Approximate values from a learned model for possibly hypothetical materials (not calculations):

Tl2S in Fd-3m was studied in ML-r2SCAN+rVV10, where its bulk modulus B equals 21.0 GPa.
Within ML-r2SCAN+U, monoclinic Ir20Ba3S40 in #12 is found to have a formation energy of -0.71 eV/atom.
Cs7Ag27Te17Se6 in Pbcn was studied in ML-r2SCAN+rVV10, where its bulk modulus B equals 33.1 GPa.
Within ML-r2SCAN+rVV10, Ge58Se34Te8 glass (remark: a learned potential made the glass) is found to have an elastic modulus of 38.1 GPa.